Surrogate-model predictions

surrogate r2SCAN+rVV10 predicts that a P63/mmc Ti(10-11)/Cmc21 MoP2(010) junction has a work of separation of 4.7 J/m^2. surrogate r2SCAN+rVV10 predicts that a P6/mmm YSi2(10-11)/P6/mmm YB2(10-10) junction has a work of separation of 3.4 J/m^2. surrogate r2SCAN+rVV10 predicts that a Fm-3m Al(100)/R-3 Pd20Te7(11-20) junction has a work of separation of 3.2 J/m^2. surrogate r2SCAN+rVV10 gives a Fddd TiSi2(111)/Immm Na2PtO2(001) junction (remark: this method failed a lab check: work of separation) a work of separation of 0.8 J/m^2. surrogate r2SCAN+rVV10 predicts that a Pnma PdGe(111)/Immm Nb3B4(101) junction has a work of separation of 3.5 J/m^2. surrogate r2SCAN+rVV10 predicts that Cd(0001) on NaTaO3(001) (remark: this method failed a lab check: a work of adhesion's change between two substrates) has a work of separation of 0.5 J/m^2. surrogate r2SCAN+rVV10 predicts that CoAl(110) on Ti-terminated CaTiO3(010) (remark: this method failed a lab check: a work of adhesion's change between two substrates) has a work of separation of 1.6 J/m^2. surrogate r2SCAN+rVV10 predicts that a P-3m1 PtSe2(0001)/I41/amd CaCrO4(100) junction (remark: this method failed a lab check: work of separation) has a work of separation of 0.4 J/m^2. surrogate r2SCAN+rVV10 predicts that a P-3m1 Sc2C(10-10)/I-42d CuInSe2(101) junction (remark: this method failed a lab check: work of separation) has a work of separation of 2.2 J/m^2. surrogate r2SCAN+rVV10 gives a Pnma Ni2Si(100)/P-3m1 Tm2O2S(01-11) junction (remark: this method failed a lab check: work of separation) a work of separation of 1.8 J/m^2. surrogate r2SCAN+rVV10 predicts that a Pnma LaCrO3(110)/R-3 ZnPdF6(01-12) junction has a work of separation of 1.4 J/m^2. surrogate r2SCAN+rVV10 gives a Pm-3m ErMg(100)/P6/mmm NbAu2(10-10) junction a work of separation of 3.8 J/m^2. surrogate r2SCAN+rVV10 predicts that a Pm-3n Mo3Ge(111)/P63/mmc Tl(10-11) junction has a work of separation of 2.2 J/m^2. surrogate r2SCAN+rVV10 predicts that a Pnma SrRuO3(010)/Pm-3m TbMg(110) junction has a work of separation of 4.7 J/m^2. surrogate r2SCAN+rVV10 gives a R-3m SrSn2As2(0001)/P63/mmc Be(0001) junction a work of separation of 0.8 J/m^2. surrogate r2SCAN+rVV10 predicts that a P63mc ZnO(11-20)/Fd-3m Mg2GeO4(111) junction has a work of separation of 1.8 J/m^2.